Neural-network predictions for materials that may not exist (not first-principles results):

Calculations on BeY6I12 (space group Pm) with ML-r²SCAN yield a hole mass of 2.94 m_e. Calculations on amorphous Ta51Sb49 oxynitride with 27% N with ML-HSE06 (remark: a learned potential made the glass) yield a predicted gap with tail states of 3.02 eV.